Estimates, from a fitted model

# ML-estimated heat conductivity [W/(cm K)]; ML-estimated Debye temperature [K]; ML-estimated Young's modulus E [GPa]; ML-estimated enthalpy of formation [eV/atom]
YCoSb (space group No. 216): 0.0266 310 135 -0.77
Tl2MoS4: 0.0078 140 22.0 -0.49
Li2GeWO6: 0.0344 480 159 -2.23
Co4C3: 0.101 540 252 0.14
YbCu2Bi2 (space group No. 164): 0.157 170 61 -0.35
K2MnSb4Se8: 0.0072 160 26.4 -0.58
TbSnSb: 0.147 230 90 -0.87
HfFeSn: 0.054 310 164 -0.38
germanium carbide: 5.4 740 368 0.12
CsSmTe2: 0.0113 160 40.3 -1.62
Ag3CdP7: 0.0142 290 82 -0.10
H2C2SF3: 0.0195 200 10.6 -0.79
CoSb2Y6: 0.0242 250 92 -0.72
Rh0.92In0.08Br3 (space group C2/m): 0.0112 150 28.5 -0.60
LaFeO (space group F-43m): 0.0455 290 106 -1.89
Sr4Y6Mo3W6Se31: 0.0128 220 69 -1.23
Nd2GeO5: 0.0293 390 129 -3.20
KDySe2 (space group R-3m): 0.0278 240 62 -1.99
Ca8Sn3Ge: 0.0096 270 49.2 -0.72
In1.99Gd0.01O3: 0.110 420 173 -1.93
Mn2.92Zn0.08Si2Te6: 0.0163 160 36.6 -0.37
NbIn0.1Fe1.292Te3: 0.0153 190 54 -0.36
BaSiS3: 0.0103 240 39.1 -1.65
MnBS3: 0.0343 340 68 -0.75
LaNi0.4Pt0.6As (space group No. 194): 0.0272 250 110 -1.28
CuCr1.47Sn0.53S4 (space group No. 227): 0.0144 320 92 -0.72
CuBiWO: 0.069 180 79 -0.51
MgSnAs2: 0.056 270 60 -0.37
PrOBiTe2: 0.0114 170 61 -1.50
FeRu4S8: 0.068 450 208 -0.64
Rb0.95Na0.05Cl: 0.0174 170 19.7 -2.24
LiY0.99Er0.01F4: 0.056 430 92 -4.06